Surrogate-model predictions

formula, system, theory, remark, result
4H-SiC, nearest-neighbour pair of the Cu interstitial and the F_C substitutional defect, surrogate HSE06, shallow levels aren't counted, transition level above valence band (+4/+2) 0.16 eV
monoclinic HfO2, Lu replacing a Hf atom next to a N interstitial, surrogate HSE06, -, binding energy of the complex formed via Lu_Hf(-1) + N_i(-3) → Lu_Hf–N_i(-4) -0.39 eV
α-Al2O3, Zr on Al's site next to interstitial Ni, ML-predicted HSE06, shallow levels aren't counted, CBM-referenced depth of ε(+2/+1) 4.58 eV